ML-HSE06 + spin-orbit coupling gives the junction between GaAs0.8125P0.1875 and ZnS0.125Se0.875, coherently strained to (001)-oriented In0.1875Al0.8125As (remark: this method failed a lab check) an electron barrier from the first layer into the second of 0.11 eV. ML-r2SCAN gives the (0001) surface of BaAg3Sb2 (space group P-62m) a work function of 2.30 eV. ML-r2SCAN+rVV10 gives Fe(110) on AlN(11−20) (wurtzite structure) (remark: this method failed a lab check) a work of separation of 2.48 J/m². ML-r2SCAN+rVV10 predicts that the HfSiS/monolayer SnO contact has a unrelaxed work of separation of 0.25 J/m².